Estimates, from a fitted model

# ML-estimated band-gap energy [eV]; ML-estimated thermal conductivity λ [W/(cm K)]; ML-estimated Young's modulus [GPa]; ML-estimated melting temperature [K]
CsTi1.34W0.66O6: 3.16 0.0134 120 1468
CsI₀.₀₁Br₀.₉₉ (#225): 7.10 0.0091 20 918
ZnCd₃(SeCl₂)₂: 2.85 0.0091 35 942
K4In3Se15: 2.03 0.0070 27 784
Cu₂ZnFe₀.₁Ge₀.₉S₄: 2.11 0.0333 90 1271
K₁.₂₈Ti₂.₇₂Fe₀.₈₈O₈: 2.23 0.0263 130 1574
Na₂Te₂Zn: 2.54 0.0106 27 1022
SrCu₂Ge₀.₅₁Sn₀.₄₉Se₄ (#144): 1.64 0.0064 56 1122
K₀.₄Rb₁.₆Nd₂Ti₃O₁₀: 3.40 0.0167 160 1766
Mn0.85Ni0.15FeS2: 1.17 0.0289 76 1398
CaHo₂O₄: 5.50 0.0222 170 2413
Rb₂GeTeO₆: 4.05 0.0256 90 1383
Ba6In4Fe14S33 (P-1): 0.80 0.0161 54 1318
K2Dy2Zr0.6Ti2.4O10: 3.44 0.0166 170 1812
YVS₂O₈: 2.78 0.0249 80 1057
Sr₂LiCCl₃N₂: 5.16 0.0131 43 974
Sb3IS4: 1.67 0.0094 33 804
Y₂CoO₄ (#227): 3.07 0.0410 170 2247
Ba0.1Sr0.9TiO3: 3.28 0.065 260 2161
RuSe₀.₀₁S₁.₈₉ (#205): 1.36 0.186 320 1920
Eu₀.₅YBi₁.₅ClO₄: 2.30 0.0217 100 1509
InAl0.96Sc0.04CdO4 (R-3m): 3.43 0.075 160 2018
Cu1.85Pt0.66Cd0.44SnTe0.082S4.018: 1.14 0.0182 68 1114
LaSbO₃ (#62): 2.93 0.0197 90 1523